Machine-learning estimates, not calculations

Re interstitial in the +2 charge state in HfO2 (monoclinic) was studied in surrogate r2SCAN, where its diffusion barrier equals 3.23 eV. The +2 state of Ba_int in quartz-type GeO2 was studied in surrogate HSE06, where its activation energy for migration equals 0.43 eV. Within surrogate r2SCAN, mobile interstitial Fe in charge state 0 in TiO2 (P42/mnm) (rutile) is found to have a migration energy of 0.69 eV. Within estimated r2SCAN, interstitially diffusing Be [+2] in litharge-type SnO is found to have a kinetic barrier to long-range diffusion of 0.61 eV. Within ML-estimated r2SCAN, S(i)^0 in LiTaO3 (R3c) (rhombohedral) is found to have a migration barrier of 0.83 eV. Within ML-r2SCAN, the +1 state of the Br_O-V_O pair in ZnO (wurtzite) is found to have a migration energy of 2.56 eV. Within ML-predicted HSE06, diffusing Mo interstitials in charge state +4 in bulk 2H-WS2 is found to have a migration energy of 1.49 eV. The La interstitial in charge state +3 in fluorite CaF2 was studied in surrogate r2SCAN, where its diffusion barrier equals 2.75 eV. Ca_i carrying total charge +2 in rhombohedral LaAlO3 was studied in surrogate r2SCAN, where its energy barrier for diffusion (excluding formation) equals 1.52 eV. Within ML-estimated r2SCAN, Fe_int, q = +1 in Ga2O3 (β-phase) is found to have an activation energy for migration of 0.17 eV. Within estimated r2SCAN, Co interstitial carrying total charge 0 in Al2O3 (R-3c) (corundum) is found to have a migration enthalpy of 1.77 eV. Within ML-predicted r2SCAN, Cr on interstitial sites in the 0 charge state in Ge (Fd-3m) (diamond-cubic) is found to have an activation energy for migration of 0.54 eV.